Read every value below as a machine-learned estimate of what the stated method would give, not as a calculation or measurement. Some random noise has been added.

The ML-r2SCAN value of the bulk-to-interface segregation energy for B on a host lattice site placed at the Pd2Ge-on-Si(111) interface (remark: an idealized interface) is -0.5 eV.
Property: segregation energy (negative when the best interface site is more stable than a site inside the semiconductor); system: Ga substituting for Ge at the interface that Ge(111) forms with TaPd3 (relaxed from COD 1523443) (remark: an idealized interface); ML-r2SCAN value: about -0.6 eV.
According to ML-r2SCAN, the segregation energy (energy change on moving the dopant from inside the semiconductor to its most stable interface site) for a substitutional Si atom where ZrSi meets Ge(111) (remark: an idealized interface) equals about 0.42 eV.
If ML-r2SCAN is used for B substituting for Si at the boundary between Si(110) and a film of Zr5Te4 (remark: an idealized interface), the resulting segregation energy per dopant atom is about -1.53 eV.
Turning to one Ni atom in an interstitial position at the Si(110) face beneath a layer of RhSi (remark: an idealized interface), the ML-r2SCAN interface segregation energy (referenced to the dopant inside the semiconductor, negative if the best interface site attracts it) amounts to -0.9 eV.
Q: What is the ML-r2SCAN segregation energy per atom (most stable interface position minus a position inside the semiconductor) for substitutional S at the interface between Sc (hcp) and Ge(111) (remark: an idealized interface)? A: -4.2 eV.
